Rough figures, taken from calculations and perturbed at random

monoclinic HfO$_2$ (P2$_1$/c), F$_\text{O}$-S$_\text{O}$ pair
functional: approximate HSE
remark: a level of F_O–S_O may be missing
(+/3+) thermodynamic transition level above the valence band edge: 1.93 eV

monoclinic ordered Hf$_{0.5}$Zr$_{0.5}$O$_2$ (Pc), Sc$_\text{Hf}$-Y$_\text{Zr}$ pair, ordered alloy
functional: approximate HSE
remark: the host may rearrange around Sc_Hf–Y_Zr(+1)
(0/+) thermodynamic transition level above the valence band edge: 0.22 eV